Estimates from a network trained on simulations for real and hypothetical materials (not first-principles results):

With ML-r2SCAN+rVV10, we obtain for MoOsC<sub>2</sub> (No. 193) a shear modulus of 249 GPa.

Calculations on interstitial W in W3Mo2O15 (R3c) (in the growth that favours it most) with ML-r2SCAN with HSE06 band edges (remark: further charges may be stable) yield a formation energy with Fermi level in mid gap of -1.4 eV.

With ML-r2SCAN, we obtain for manganese selenide (No. 84) (temperature: 300) a mean lattice thermal conductivity with one isotope of each element at 300 K by the Boltzmann equation in r2SCAN of 4 W/(m K).

Calculations on CrNiZr<sub>4</sub> (No. 123) with ML-r2SCAN yield a formation energy of -0.1 eV per atom.